amorphous Ge25Sb18As16Si41; ML-DFT (r2SCAN) (remark: a learned potential made the glass); total dielectric constant (electronic + ionic): 19.6
melt-quenched amorphous Al$_{0.87}$Te$_{0.13}$O$_{1.57}$; ML-DFT (r2SCAN) (remark: a learned potential made the glass); total dielectric constant (electronic + ionic): 9.7
amorphous Hf50Al41Nb9 oxide; ML-DFT (r2SCAN) (remark: a learned potential made the glass); total dielectric constant (electronic + ionic): 15.5
melt-quenched amorphous Al$_{0.49}$Hf$_{0.27}$Y$_{0.24}$O$_{1.635}$; ML-DFT (r2SCAN) (remark: a learned potential made the glass); total dielectric constant (electronic + ionic): 14.0
amorphous Zr49Li20Si19P12 oxide; ML-DFT (r2SCAN) (remark: a learned potential made the glass); total dielectric constant (electronic + ionic): 13.1
amorphous Al16Se84; ML-DFT (r2SCAN) (remark: a learned potential made the glass); total dielectric constant (electronic + ionic): 8.9
amorphous Hf79Si18Al3 oxide; ML-DFT (r2SCAN) (remark: a learned potential made the glass); total dielectric constant (electronic + ionic): 15.2
amorphous Si59B25La16 oxide; ML-DFT (r2SCAN) (remark: a learned potential made the glass); total dielectric constant (electronic + ionic): 6.43
amorphous Ge23In21Si8Se48; ML-DFT (r2SCAN) (remark: a learned potential made the glass); total dielectric constant (electronic + ionic): 21.5
melt-quenched amorphous Al$_{0.7}$Bi$_{0.3}$O$_{1.5}$; ML-DFT (r2SCAN) (remark: a learned potential made the glass); total dielectric constant (electronic + ionic): 13.5
amorphous B61Si19Cu15Al5 oxide; ML-DFT (r2SCAN) (remark: a learned potential made the glass); total dielectric constant (electronic + ionic): 4.43
melt-quenched amorphous Si$_{0.55}$B$_{0.21}$Sr$_{0.13}$Ge$_{0.11}$O$_{1.765}$; ML-DFT (r2SCAN) (remark: a learned potential made the glass); total dielectric constant (electronic + ionic): 5.39
melt-quenched amorphous Sn$_{0.55}$In$_{0.2}$Hf$_{0.16}$Ga$_{0.09}$O$_{1.855}$; ML-DFT (r2SCAN) (remark: a learned potential made the glass); total dielectric constant (electronic + ionic): 15.4
amorphous Nb95Al5 oxynitride with 55% N; ML-DFT (r2SCAN) (remark: a learned potential made the glass); total dielectric constant (electronic + ionic): 31.4
melt-quenched amorphous Si$_{0.48}$Al$_{0.26}$Hf$_{0.26}$O$_{1.87}$; ML-DFT (r2SCAN) (remark: a learned potential made the glass); total dielectric constant (electronic + ionic): 7.48
melt-quenched amorphous Zn$_{0.52}$Si$_{0.24}$Ge$_{0.24}$O$_{1.48}$; ML-DFT (r2SCAN) (remark: a learned potential made the glass); total dielectric constant (electronic + ionic): 9.0
melt-quenched amorphous silicon hafnium strontium oxynitride (Hf/(Si+Hf+Sr) = 0.42, Sr/(Si+Hf+Sr) = 0.12, N/(N+O) = 0.43); ML-DFT (r2SCAN) (remark: a learned potential made the glass); total dielectric constant (electronic + ionic): 13.3
amorphous Si82Fe18 oxide; ML-DFT (r2SCAN) (remark: a learned potential made the glass); total dielectric constant (electronic + ionic): 4.50
melt-quenched amorphous Ti$_{0.54}$B$_{0.24}$Nb$_{0.22}$O$_{1.99}$; ML-DFT (r2SCAN) (remark: a learned potential made the glass); total dielectric constant (electronic + ionic): 20.7
melt-quenched amorphous Al$_{0.49}$Ta$_{0.45}$Te$_{0.06}$O$_{1.98}$; ML-DFT (r2SCAN) (remark: a learned potential made the glass); total dielectric constant (electronic + ionic): 12.5
melt-quenched amorphous Zr$_{0.52}$Ta$_{0.19}$Ti$_{0.18}$Bi$_{0.11}$O$_{2.04}$; ML-DFT (r2SCAN) (remark: a learned potential made the glass); total dielectric constant (electronic + ionic): 24.0
melt-quenched amorphous Si$_{0.88}$Zn$_{0.06}$Na$_{0.06}$O$_{1.85}$; ML-DFT (r2SCAN) (remark: a learned potential made the glass); total dielectric constant (electronic + ionic): 4.42
amorphous Si90Al6Ni4 oxynitride with 79% N; ML-DFT (r2SCAN) (remark: a learned potential made the glass); total dielectric constant (electronic + ionic): 8.1
amorphous Ga53Ti32Zr15 oxide; ML-DFT (r2SCAN) (remark: a learned potential made the glass); total dielectric constant (electronic + ionic): 17.5
melt-quenched amorphous silicon niobium oxynitride (Nb/(Si+Nb) = 0.03, N/(N+O) = 0.29); ML-DFT (r2SCAN) (remark: a learned potential made the glass); total dielectric constant (electronic + ionic): 5.39
melt-quenched amorphous Hf$_{0.74}$Ta$_{0.15}$Si$_{0.11}$O$_{2.075}$; ML-DFT (r2SCAN) (remark: a learned potential made the glass); total dielectric constant (electronic + ionic): 16.8
melt-quenched amorphous Ga$_{0.27}$Sb$_{0.34}$Te$_{0.17}$Se$_{0.22}$; ML-DFT (r2SCAN) (remark: a learned potential made the glass); total dielectric constant (electronic + ionic): 24.4
melt-quenched amorphous Sn$_{0.54}$Ba$_{0.23}$In$_{0.15}$Si$_{0.08}$O$_{1.695}$; ML-DFT (r2SCAN) (remark: a learned potential made the glass); total dielectric constant (electronic + ionic): 13.4
melt-quenched amorphous Ti$_{0.5}$Si$_{0.26}$Hf$_{0.24}$O$_2$; ML-DFT (r2SCAN) (remark: a learned potential made the glass); total dielectric constant (electronic + ionic): 15.7
melt-quenched amorphous Ti$_{0.69}$La$_{0.31}$O$_{1.845}$; ML-DFT (r2SCAN) (remark: a learned potential made the glass); total dielectric constant (electronic + ionic): 27.7
amorphous Co42Ta33Na16Si9 oxide; ML-DFT (r2SCAN) (remark: a learned potential made the glass); total dielectric constant (electronic + ionic): 13.1
amorphous Ga44Te56; ML-DFT (r2SCAN) (remark: a learned potential made the glass); total dielectric constant (electronic + ionic): 15.7